Estimated by a model fitted to DFT

At the surrogate HSE06 level, Na on In's site next to P on O's site in bixbyite In2O3 (Ia-3) shows a binding energy of the pair in charge state +1 of 3.55 eV.

At the surrogate HSE06 level, a single Y atom replacing Ge as a nearest neighbour of As occupying one Ge site in rutile GeO2 shows a stabilization energy of the pair in As_Ge(+1) + Y_Ge(-1) → As_Ge–Y_Ge(0) of 0.64 eV.

At the estimated HSE06 level, the P_Si-S_C complex in 3C-SiC shows a binding energy for all-neutral constituents of -0.18 eV.

According to ML-estimated HSE06, La on Ti's site next to Si on Ti's site in rutile (TiO2) (remark: shallow levels aren't counted) has a ε(+1/0) referenced to the valence band edge of 0.54 eV.

At the ML-predicted HSE06 level, the W_Ga-Ga_i pair in wurtzite GaN (P63mc) shows an energy gain upon W_Ga(+1) + Ga_i(+2) → W_Ga–Ga_i(+3) of 0.67 eV.

According to estimated HSE06, a complex of Li on the Sn site and interstitial Cr in rutile SnO2 (P42/mnm) (remark: shallow levels aren't counted) has an energy of the +2/+1 transition above the valence band top of 0.26 eV.

According to ML-HSE06, the C_Zr-V_Zr pair, q = -4 in ZrO2 (monoclinic) has a migration barrier of 3.57 eV.

At the ML-estimated HSE06 level, the first-neighbour pair formed by one Y atom in place of a host Zr atom and the Hf-on-Si substitution in zircon, ZrSiO4 (remark: shallow levels aren't counted) shows a (0/-1) level measured from the valence band maximum of 0.5 eV.

At the ML-predicted HSE06 level, Ge in place of one C atom next to a Cr_i interstitial in diamond (remark: shallow levels aren't counted) shows a transition level above valence band (+2/+1) of 1.71 eV.

At the estimated HSE06 level, C on Al's site next to Cl on N's site in wurtzite AlN (P63mc) shows a binding energy (positive if they attract) (C_Al(-3) + Cl_N(0) → C_Al–Cl_N(-3)) of 5.22 eV.

According to ML-estimated HSE06, the Be_Si-C_i complex in orthorhombic Si2N2O (remark: shallow levels aren't counted) has a (+2/+1) level measured from the valence band maximum of 0.15 eV.

At the ML-HSE06 level, Si migration by the vacancy mechanism in Y2O3 (Ia-3) (bixbyite, on O's site, paired with a vacancy of O, charge -2) shows an energy barrier for diffusion (excluding formation) of 3.01 eV.

According to surrogate HSE06, indium substituting for boron next to a tungsten atom occupying a boron site in h-BN (P63/mmc) (remark: shallow levels aren't counted) has a +1/0 charge-state transition energy above the VBM of 3.57 eV.

According to surrogate HSE06, one Cl atom in place of a host Se atom and the Hf-on-Zn substitution on neighbouring sites in cubic ZnSe has a binding energy of the pair in charge state +3 of -0.85 eV.

At the ML-estimated HSE06 level, an empty Hf lattice site and a vacancy on the Hf sublattice on neighbouring sites in m-HfO2 shows a binding energy (positive if they attract) (v_Hf(0) + v_Hf(0) → v_Hf–v_Hf(0)) of 1.13 eV.

According to ML-HSE06, the Na_Zr-Se_O complex in HfZrO4 (Pc) (an ordered alloy) (remark: shallow levels aren't counted) has a ε(+1/-1) − E_V of 2.1 eV.